## HfO₁₀Si₂Sr₂Zr in #2
ML-HSE06 hybrid DFT results
static εr: 15.4

## Hf₃Nd₄O₁₂ in #2
ML-PBE0 results
static εr: 17.8

## Ti9Co4Pb2O24 in Pm
ML-r2SCAN+U and HSE06 results
static εr: 32.4

## In₂P₄SnZn in #121
ML-r2SCANh results
static εr: 12.0

## Na2PdO4 in C2/m
ML-HSE06 hybrid DFT results
static εr: 8.2

## Li2Ca2Zn5O8 in Pmmm
ML-r2SCAN meta-GGA results
static εr: 13.7

## Cu₂O₄Sr₃ in #12
ML-PBEsol+U results
static εr: 11.1

## O₄ScTa in #113
ML-r2SCAN meta-GGA results
static εr: 44.7

## Ca3ZrGe2Si3O15 in C2/c
ML-PBE0 results
static εr: 14.0

## AuNaO₄Rb₄Ti in #5
ML-r2SCAN meta-GGA results
static εr: 8.6

## CoMgO₁₂V₄ in #8
ML-r2SCAN+U and HSE06 results
static εr: 10.4

## B₃Li₂NO₄ in #36
ML-r2SCAN meta-GGA results
static εr: 7.5